Estimates for ideal, clean interfaces

ML-predicted r²SCAN+rVV10 predicts that R-3m B13C2(0001) on P42/ncm AuBr(001) (remark: this method failed a lab check: work of separation) has a work of separation W_sep of 0.49 J/m².

ML-predicted r²SCAN+rVV10 gives the SrS(100)/BaBiO3(10-1) interface a work of separation W_sep of 0.8 J/m².

ML-predicted r²SCAN+rVV10 gives the CoSn(0001)/YAlO3(110) interface (remark: this method failed a lab check: work of separation) a work of separation W_sep of 1.19 J/m².

ML-predicted r²SCAN+rVV10 gives P4132 Nb3Al2C(100) on Pnma Ni2Si(100) a work of separation W_sep of 4.74 J/m².

ML-predicted r²SCAN+rVV10 gives P63/mmc SrCuAs(0001) on Pm-3m Na3OCl(100) a work of separation W_sep of 1.1 J/m².

ML-predicted r²SCAN+rVV10 gives the Cu(111)/Zr3AlN(021) interface a work of separation W_sep of 3.54 J/m².

ML-predicted r²SCAN+rVV10 gives the SrAg5(0001)/LiCoO2(0001) interface (remark: this method failed a lab check: work of separation) a work of separation W_sep of 1.24 J/m².

ML-predicted r²SCAN+rVV10 gives the ScSe(100)/SrHBr(001) interface (remark: this method failed a lab check: work of separation) a work of separation W_sep of 0.23 J/m².

ML-predicted r²SCAN+rVV10 gives the PtSi(101)/CaCN2(01-12) interface (remark: this method failed a lab check: work of separation) a work of separation W_sep of 0.85 J/m².

ML-predicted r²SCAN+rVV10 predicts that the NbRh3(111)/Zr3O(0001) interface has a work of separation W_sep of 5.04 J/m².

ML-predicted r²SCAN+rVV10 predicts that the NiSi2(110)/TmIn3(110) interface has a work of separation W_sep of 1.9 J/m².

ML-predicted r²SCAN+rVV10 predicts that the HoAs(100)/TiO(201) interface has a work of separation W_sep of 1.96 J/m².

ML-predicted r²SCAN+rVV10 gives the TbHg(111)/CuInTe2(001) interface (remark: this method failed a lab check: work of separation) a work of separation W_sep of 2.32 J/m².

ML-predicted r²SCAN+rVV10 predicts that the TaO2(100)/Bi4Se3(0001) interface has a work of separation W_sep of 0.33 J/m².

ML-predicted r²SCAN+rVV10 gives the RuB2(110)/La2Si2O7(011) interface (remark: this method failed a lab check: work of separation) a work of separation W_sep of 0.96 J/m².

ML-predicted r²SCAN+rVV10 gives the BaH2(001)/AgLaOS(001) interface a work of separation W_sep of 1.63 J/m².

ML-predicted r²SCAN+rVV10 predicts that the Nb3Si2(100)/CuInSe2(110) interface (remark: this method failed a lab check: work of separation) has a work of separation W_sep of 2.36 J/m².

ML-predicted r²SCAN+rVV10 gives LiGaO2(010) (β-NaFeO2 type) with a Sc(0001) overlayer (remark: this method failed a lab check: a work of adhesion's change between two substrates) a work of separation W_sep of 3.57 J/m².

ML-predicted r²SCAN+rVV10 gives Pm-3m ScRh3(100) on P4/nmm SnO(001) (remark: this method failed a lab check: work of separation) a work of separation W_sep of 2.43 J/m².

ML-predicted r²SCAN+rVV10 gives the ZrH2(101)/NiAl(110) interface a work of separation W_sep of 2.46 J/m².

ML-predicted r²SCAN+rVV10 predicts that the FePt(100)/Pd7Se4(100) interface has a work of separation W_sep of 2.93 J/m².

ML-predicted r²SCAN+rVV10 predicts that the HgCdTe2(112) [zincblende (110)]/YBO3(100) interface has a work of separation W_sep of 0.79 J/m².

ML-predicted r²SCAN+rVV10 gives the CaSe(100)/Cu2CdGeSe4(001) interface a work of separation W_sep of 0.63 J/m².

ML-predicted r²SCAN+rVV10 predicts that the Y5Si3(0001)/Al(100) interface has a work of separation W_sep of 2.3 J/m².

ML-predicted r²SCAN+rVV10 predicts that Fm-3m Co2MnSi(110) on Pm-3m PrB6(111) has a work of separation W_sep of 2.66 J/m².

ML-predicted r²SCAN+rVV10 predicts that YAlO3(010) (orthorhombic perovskite type) with a Co(0001) overlayer (remark: this method failed a lab check: a work of adhesion's change between two substrates) has a work of separation W_sep of 1.98 J/m².

ML-predicted r²SCAN+rVV10 predicts that the CoSi2(111)/CaPtO3(010) interface (remark: this method failed a lab check: work of separation) has a work of separation W_sep of 1.88 J/m².

ML-predicted r²SCAN+rVV10 gives the LaPd3(100)/cubic CuI(100) interface (remark: this method failed a lab check: work of separation) a work of separation W_sep of 1.5 J/m².

ML-predicted r²SCAN+rVV10 gives the CuSe2(101)/Ta(110) interface a work of separation W_sep of 4.3 J/m².

ML-predicted r²SCAN+rVV10 predicts that the Nb3Ge(100)/HgIn(01-12) interface has a work of separation W_sep of 2.45 J/m².

ML-predicted r²SCAN+rVV10 predicts that the Hf2Si(001)/Ca4P2O(001) interface (remark: this method failed a lab check: work of separation) has a work of separation W_sep of 1.59 J/m².

ML-predicted r²SCAN+rVV10 gives P-3m1 La2O2S(0001) on Pbam Pb3O4(110) a work of separation W_sep of 0.53 J/m².